Neural-network predictions (not calculations)

## Ca4Bi2O (001)/InS (010) interface
ML-r2SCAN+rVV10 with HSE06 band edges results
valence band step from the substrate to the film: 1.60 eV

## cubic CdS (100)/AlN (10-10) interface
ML-r2SCAN+rVV10 with HSE06 band edges results
valence band step from the substrate to the film: 0.71 eV

## CaS (100)/CuInSe2 (110) interface, lattice match 3
ML-r2SCAN+rVV10 with HSE06 band edges results
valence band step from the substrate to the film: -1.26 eV

## RbNdS2 (0001)/TeO2 (110) interface
ML-r2SCAN+rVV10 with HSE06 band edges results
remark: 4f levels left out
valence band step from the substrate to the film: 1.41 eV

## F-43m ZnTe(110) on P63cm YInO3(10-10)
ML-r2SCAN+rVV10 with HSE06 band edges results
valence band step from the substrate to the film: 2.26 eV

## FeSe2 (010)/Gd3NbO7 (010) interface
ML-r2SCAN+rVV10 with HSE06 band edges results
remark: 4f levels left out
valence band step from the substrate to the film: 1.72 eV

## hexagonal MoS2 (0001)/hexagonal TiSe2 (0001) interface
ML-r2SCAN+rVV10 with HSE06 band edges results
valence band step from the substrate to the film: -0.17 eV

## ScVO4 (101)/In2Se3 (10-10) interface
ML-r2SCAN+rVV10 with HSE06 band edges results
valence band step from the substrate to the film: -2.27 eV

## Fm-3m SrS(100) on R-3m SnSb2Te4(0001)
ML-r2SCAN+rVV10 with HSE06 band edges results
valence band step from the substrate to the film: -0.72 eV

## tetragonal ZrO2 (001)/hexagonal CdSe (11-20) interface, lattice match 2
ML-r2SCAN+rVV10 with HSE06 band edges results
valence band step from the substrate to the film: -2.52 eV

## Na3OCl (100)/Ge (100) interface
ML-r2SCAN+rVV10 with HSE06 band edges results
valence band step from the substrate to the film: -3.12 eV

## Ba4Ta2O9 (0001)/trigonal SiO2 (10-10) interface
ML-r2SCAN+rVV10 with HSE06 band edges results
valence band step from the substrate to the film: 2.28 eV